Surrogate-model predictions for materials that may not exist:

Zr(HPO₄)₂·H₂O (space group P2₁/c), Oᵢ by ML-HSE06 (remark: further charges may be stable) → ε(0/-1) − Ev 3.2 eV